Estimated by a model fitted to DFT

When cubic LaRu2 (111)/cubic InSb (100) is calculated with ML-estimated r2SCAN+rVV10 (remark: this method failed a lab check: work of separation), the work of separation is 2.4 J/m². We ran ML-estimated r2SCAN+rVV10 on cubic TiRu (100)/orthorhombic ScAlN2 (010) [wurtzite (10-10)] (remark: this method failed a lab check: work of separation) and found that its work of separation is 2.5 J/m².